At the ML-DD-RSH-CAM level, S_Cd in orthorhombic Cd2GaAsS2 (Pmn2_1) (remark: further charges may be stable) shows a charge-state transition level (0/+) referenced to the VBM of 0.53 eV.
According to ML-r²SCAN+rVV10 with HSE06 band edges, F on O's site in Au2(SeO3)2(SeO4) (Cmc21) (remark: further charges may be stable) has a charge-state transition level (0/+) referenced to the VBM of 2.05 eV.